Machine-learning estimates, not calculations

formula, method, remark, work of interfacial separation [J/m²]
cubic MgCu₂(110) deposited on cubic Pd₃Sn(111), estimated r2SCAN+rVV10, -, 2.73
cubic BaNbO₃(111) deposited on rhombohedral MoB₂(10-14), estimated r2SCAN+rVV10, -, 2.36
hexagonal Sr(10-10) deposited on hexagonal HfB₂(11-20), estimated r2SCAN+rVV10, -, 2.23
cubic PdCu₃(110) deposited on hexagonal VP(10-10), estimated r2SCAN+rVV10, -, 2.67
cubic ScPd₃(100) deposited on cubic HfW₂(111), estimated r2SCAN+rVV10, -, 4.75
tetragonal TaMoN(001) deposited on tetragonal Pt₃Ge(211), estimated r2SCAN+rVV10, -, 2.35
cubic Cr(110) deposited on cubic Au(111), estimated r2SCAN+rVV10, -, 3.54
P-31m Ta2N(11-2-1) on P42/nmc HfO2(001), estimated r2SCAN+rVV10, this method failed a lab check: work of separation, 1.98
Immm LiC(011) on P4/nmm ThOTe(001), estimated r2SCAN+rVV10, -, 0.29
monoclinic HfS₃(001) deposited on orthorhombic RuP₂(010), estimated r2SCAN+rVV10, -, 0.4
orthorhombic NiSi(001) deposited on hexagonal PtSn(10-11), estimated r2SCAN+rVV10, -, 2.87
cubic Cu₃Au(110) deposited on orthorhombic Sc₂Se₃(001), estimated r2SCAN+rVV10, this method failed a lab check: work of separation, 1.36